Estimates for ideal, clean interfaces

| crystal | method | remark | work of separation (WoS) [J m-2] |
|---|---|---|---|
| face-centered cubic Al(100)/orthorhombic Fe3C(110) junction | ML-predicted r²SCAN+rVV10 | - | 3.34 |
| F-43m AlSb(110) on P63/mmc BaNiO3(10-10) | ML-predicted r²SCAN+rVV10 | - | 0.42 |
| cubic Cs2SnCl6(110)/monoclinic ScNbO4(110) junction | ML-predicted r²SCAN+rVV10 | - | 0.34 |
| face-centered cubic Th(100)/monoclinic Nb2Se3(10-1) junction | ML-predicted r²SCAN+rVV10 | - | 1.8 |
| hexagonal Ta4AlC3(0001)/rhombohedral La4Ti3O12(0001) junction | ML-predicted r²SCAN+rVV10 | this method failed a lab check: work of separation | 1.68 |
| trigonal MgBe2N2(0001)/cubic C(100) junction | ML-predicted r²SCAN+rVV10 | - | 1.71 |
| orthorhombic SrSnO3(010)/orthorhombic SrBi2Ta2O9(100) junction | ML-predicted r²SCAN+rVV10 | - | 1.76 |
| trigonal Ag2F(10-10)/cubic MgAu(110) junction | ML-predicted r²SCAN+rVV10 | - | 2.24 |
| CuAu-I-type MnPt(001)/cubic Cu3TaSe4(100) junction | ML-predicted r²SCAN+rVV10 | this method failed a lab check: work of separation | 1.48 |
| tetragonal SrGa4(112)/CsCl-type TiTc(100) junction | ML-predicted r²SCAN+rVV10 | - | 3.48 |
| tetragonal CoSn2(101)/trigonal SnS2(0001) junction | ML-predicted r²SCAN+rVV10 | this method failed a lab check: work of separation | 0.48 |
| cubic HfRu(111)/trigonal HfSe2(0001) junction | ML-predicted r²SCAN+rVV10 | this method failed a lab check: work of separation | 1.68 |
| cubic Mo3Ge(111)/AlB2-type ThNi2(0001) junction | ML-predicted r²SCAN+rVV10 | - | 5.08 |
| L12-ordered CuAu3(111)/tetragonal MoO2(100) junction | ML-predicted r²SCAN+rVV10 | - | 0.87 |
| tetragonal Nb3B2(110)/tetragonal Mo3B2(100) junction | ML-predicted r²SCAN+rVV10 | - | 5.51 |
| trigonal HfTe2(0001)/monoclinic NbSe3(10-1) junction | ML-predicted r²SCAN+rVV10 | - | 0.26 |